We used a machine-learned model to estimate what the named method would give for every value below; these are not calculations or measurements. Some random noise has been added.

If ML-estimated r2SCAN is used for the Na_i defect at the interface of SiGe(110) with an overlayer of Ta (remark: an idealized interface), the resulting interfacial segregation energy (energy at the preferred interface site, taking the semiconductor interior as zero) is -1.43 eV.
If ML-estimated r2SCAN is used for an extra lithium atom between lattice sites at the buried interface of CrGe (FeSi type)-covered Si(111) (remark: an idealized interface), the resulting segregation energy per dopant atom is about -0.4 eV.
Property: solute segregation energy (energy with the dopant at its preferred interface site less that with it in the semiconductor); system: PdGa on Si(110) with one cobalt atom in an interstitial position at the interface (remark: an idealized interface); ML-estimated r2SCAN value: about -2.2 eV.
With the ML-estimated r2SCAN functional, the segregation energy (negative when the best interface site is more stable than a site inside the semiconductor) for tellurium on a host lattice site at the Si(110) face beneath a layer of Sc$_{2}$Pt (remark: an idealized interface) works out to -2.5 eV.
Q: What is the ML-estimated r2SCAN segregation energy (best interface site versus semiconductor bulk, negative values favour pile-up) for an interface between YPt$_{2}$ and Si(110) containing substitutional arsenic (remark: an idealized interface)? A: about -0.78 eV.
The ML-estimated r2SCAN result for the segregation energy per atom (most stable interface position minus a position inside the semiconductor) of the W_i defect at the boundary between Si(110) and a film of Ni$_{3}$Ge (Cu3Au type) (remark: an idealized interface) is -2.3 eV.
The ML-estimated r2SCAN data give the segregation energy (final minus initial energy as the dopant leaves the semiconductor interior for the best interface site) for substitutional germanium at the buried interface of CoSi$_{2}$-covered Si(111) (remark: an idealized interface) as about 0.24 eV.
Note that the ML-estimated r2SCAN interfacial segregation energy (energy at the preferred interface site, taking the semiconductor interior as zero) for an interface between amorphous Lu$_{0.8}$Ti$_{0.2}$O$_{1.6}$ and Si(100) containing the Sc_i defect (remark: an idealized interface; a learned potential made the glass) is -2.46 eV.
What does ML-estimated r2SCAN give for the segregation energy (final minus initial energy as the dopant leaves the semiconductor interior for the best interface site) of the scandium interstitial at the Si(100) face beneath a layer of amorphous Y$_{2}$O$_{3}$ (remark: an idealized interface; a learned potential made the glass)? about -3.1 eV.
Modelling an interface between TaSn$_{2}$ and SiGe(100) containing aluminum on a host lattice site (remark: an idealized interface) with ML-estimated r2SCAN, one finds that the bulk-to-interface transfer energy (dopant energy at the best interface site minus that in the semiconductor) is -1.05 eV.
ML-estimated r2SCAN puts the interface segregation energy for an extra aluminum atom between lattice sites placed at the Nb$_{3}$Ge-on-Si(111) interface (remark: an idealized interface) at -2.8 eV.
What does ML-estimated r2SCAN give for the dopant segregation energy (best interface site relative to the semiconductor interior, negative if the interface is preferred) of a single copper interstitial at the TaRh$_{3}$ (relaxed from COD 1537859)/Si(110) interface (remark: an idealized interface)? about -1.6 eV.
For the chlorine interstitial sitting between the Al film and the Si(111) surface (remark: an idealized interface), ML-estimated r2SCAN gives the segregation energy as -3.79 eV.
For an interstitial sulfur atom located at the Si(100)/amorphous Al$_{2}$Hf$_{2}$O$_{7}$ boundary (remark: an idealized interface; a learned potential made the glass), the segregation energy per dopant atom at the ML-estimated r2SCAN level of theory is -2.84 eV.
With exchange and correlation described by ML-estimated r2SCAN, the best-site segregation energy for WGe$_{2}$ (MoSi2 type) on Si(100) with a single hafnium interstitial at the interface (remark: an idealized interface) is -2.78 eV.
Question: For hydrogen at an interstitial site at the interface of HfN on Si(100) (remark: an idealized interface), what is the best-site segregation energy in ML-estimated r2SCAN? Answer: -1.2 eV.
The ML-estimated r2SCAN value of the bulk-to-interface segregation energy for tellurium substituting for Si at an interface site in the amorphous Al$_{0.7}$Ca$_{0.3}$O$_{1.35}$/SiGe$_{3}$(001) stack (remark: an idealized interface; a learned potential made the glass) is -1.04 eV.
